ML-r2SCAN+rVV10 gives the (11-20) surface of W2MoSe4S2 (space group P3m1) an E$_{vac}$ − E$_{VBM}$ of 5.03 eV.